Estimated by a model fitted to DFT

{"compound": "Pm-3m ErMg(110) on Immm Nb3B4(001)", "method": "ML-r²SCAN+rVV10", "separation work [J/m²]": 3.32}
{"compound": "Im-3m Ta (110) grown on F-43m BP (110)", "method": "ML-r²SCAN+rVV10", "remark": "this method failed a lab check: work of separation", "separation work [J/m²]": 4.51}
{"compound": "Ce(001) on Zr-ended SrZrO3(010) (orthorhombic perovskite structure)", "method": "ML-r²SCAN+rVV10", "remark": "this method failed a lab check: a work of adhesion's change between two substrates", "ideal work of separation (W_sep) [J/m²]": 1.76}
{"compound": "P2₁/m Nb₂Se₃ (10-1) grown on Pm-3m LaSn₃ (100)", "method": "ML-r²SCAN+rVV10", "separation work [J/m²]": 1.19}
{"compound": "P63/mmc GaS(0001) on Fm-3m Li2Te(111)", "method": "ML-r²SCAN+rVV10", "separation work [J/m²]": 0.24}
{"compound": "P6₃/mmc Zr₂InN (0001) grown on Pnma Sr₂Ge (001)", "method": "ML-r²SCAN+rVV10", "remark": "this method failed a lab check: work of separation", "separation work [J/m²]": 1.69}
{"compound": "Fm-3m HfN(100) on P3121 GeO2(10-11)", "method": "ML-r²SCAN+rVV10", "remark": "this method failed a lab check: work of separation", "separation work [J/m²]": 2.99}
{"compound": "Fddd TiSi2(010) on P6/mmm NbB2(0001)", "method": "ML-r²SCAN+rVV10", "separation work [J/m²]": 4.19}
{"compound": "Immm Nb₃B₄ (001) grown on P4/mmm FeNi (001)", "method": "ML-r²SCAN+rVV10", "separation work [J/m²]": 4.25}
{"compound": "P4/nmm Bi₂OS₂ (001) grown on I4mm Pb₂ZrTiO₆ (110) [perovskite (100)]", "method": "ML-r²SCAN+rVV10", "separation work [J/m²]": 1.22}
{"compound": "Pm-3m CuAu₃ (110) grown on I4/mmm In (110)", "method": "ML-r²SCAN+rVV10", "separation work [J/m²]": 2.28}
{"compound": "P6/mmm ThIr5(10-10) on I41/a AgTcO4(101)", "method": "ML-r²SCAN+rVV10", "remark": "this method failed a lab check: work of separation", "separation work [J/m²]": 2.77}
{"compound": "Pm-3m TiRu (110) grown on Pm-3m Sc₃InN (111)", "method": "ML-r²SCAN+rVV10", "separation work [J/m²]": 3.7}
{"compound": "I4/mmm TiH₂ (101) grown on Fm-3m HoAs (100)", "method": "ML-r²SCAN+rVV10", "separation work [J/m²]": 1.21}
{"compound": "Fm-3m VN (100) grown on Fd-3m Ti₂C (100)", "method": "ML-r²SCAN+rVV10", "separation work [J/m²]": 2.27}
{"compound": "P-62m TaN (10-10) grown on Fm-3m NaI (100)", "method": "ML-r²SCAN+rVV10", "remark": "this method failed a lab check: work of separation", "separation work [J/m²]": 0.81}